Within ML-DFT-r2SCAN, the barium cobalt neptunium oxide Ba2CoNpO6 (space group P63cm) is found to have a Debye temperature of the mean phonon frequency of 518 K.
Within ML-DFT-r2SCAN, Zr4CN3 (space group Pm-3m) is found to have a Debye temperature of the mean phonon frequency of 663 K.
potassium hexafluorostannate (K2SnF6) (space group P1) was studied in ML-DFT-r2SCAN, where its Debye temperature of the mean phonon frequency equals 459 K.
Within ML-DFT-r2SCAN, the barium actinium iridium oxide Ba2AcIrO6 (space group C2/m) is found to have a Debye temperature of the mean phonon frequency of 503 K.
Within ML-DFT-r2SCAN, Ge2ZrO6 (space group C2/c) is found to have a Debye temperature of the mean phonon frequency of 774 K.
Within ML-DFT-r2SCAN, the magnesium indium fluoride Mg2InF6 (space group Pnnm) is found to have a Debye temperature of the mean phonon frequency of 525 K.
Within ML-DFT-r2SCAN, LiNb(PO4)2 (space group C2/c) is found to have a Debye temperature of the mean phonon frequency of 954 K.
Sc3Mn21Al10CN28 (space group Cm) was studied in ML-DFT-r2SCAN, where its Debye temperature of the mean phonon frequency equals 747 K.
Within ML-r²SCAN+U, Sc2Pd2O7 (space group Fd-3m) is found to have a Debye temperature of the mean phonon frequency of 763 K.
the praseodymium hafnium oxide Pr2HfO5 (space group Pnma) was studied in ML-DFT-r2SCAN, where its Debye temperature of the mean phonon frequency equals 592 K.
MgIrO4 (space group P21/c) was studied in ML-DFT-r2SCAN, where its Debye temperature of the mean phonon frequency equals 766 K.
Within ML-DFT-r2SCAN, La3GaGeS7 (space group Cmcm) is found to have a Debye temperature of the mean phonon frequency of 351 K.
Ba6Ru3Se2S4O6 (space group Cc) was studied in ML-DFT-r2SCAN, where its Debye temperature of the mean phonon frequency equals 422 K.
Within ML-DFT-r2SCAN, MnPdP (space group Pnma) is found to have a Debye temperature of the mean phonon frequency of 346 K.
Within ML-DFT-r2SCAN, KNaGeO3 (space group Pna21) is found to have a Debye temperature of the mean phonon frequency of 607 K.
La2AgGaS5 (space group Cmc21) was studied in ML-r²SCAN+rVV10, where its Debye temperature of the mean phonon frequency equals 340 K.